# Approximate values from a learned model (not first-principles results)

We ran ML-r2SCAN+rVV10 on trigonal silica(10-10) covered by hexagonal BaAg5(11-21) (remark: this method failed a lab check) and found that its work of separation is 2.1 J/m².
When Fm-3m Ag(111) on R-3m Y2C(0001) is calculated with ML-r2SCAN+rVV10 (remark: this method failed a lab check), the work of separation is 2.5 J/m².